Neural-network predictions for real and hypothetical materials (not first-principles results):

When SnErSi (Cmcm, orthorhombic) is calculated with ML-r²SCAN, the reflectance at the local minimum of the reflection spectrum is 48 %.

When Ba₂GeAs₂ (P4/mbm, tetragonal) is calculated with ML-r²SCAN+rVV10, the reflectance at the local minimum of the reflection spectrum is 34 %.